Within ML-r2SCAN meta-GGA, amorphous W46Cu34N11Hf9 (remark: a learned potential made the glass; the modulus is about 15% above a fully relaxed glass's) is found to have a Young's modulus of 163 GPa.